Compound; Space group; Functional; ΔEf [eV/atom]
ZnO(OH); Pmn21; ML-r2SCAN meta-GGA; -1.19
triclinic Cr3Ti3Nb2O16; P1; ML-r²SCAN+U; -2.82
tetragonal LaYIn6; P4/mmm; ML-r2SCAN meta-GGA; -0.54
MgAg2Br4; I-42d; ML-r²SCAN+rVV10; -0.91
monoclinic Ag2GeTeS2; C2/m; ML-r2SCAN meta-GGA; -0.18
Y2Zr3Ga4; P21/c; ML-revTPSS; -0.63
AlF2; P42/mnm; ML-r2SCAN meta-GGA; -3.27
ZrSe3; P21/m; ML-r²SCAN+D4; -1.23